Machine-learning estimates, not calculations

Formula  System  Functional  Migration barrier [eV]
4H-silicon carbide  C-vacancy-assisted migration of C-site Ti, -1 charge state  surrogate r2SCAN  4.26
bixbyite scandium oxide  Sc-vacancy-assisted migration of Sc-site Ni, -2 charge state  ML-r2SCAN  2.39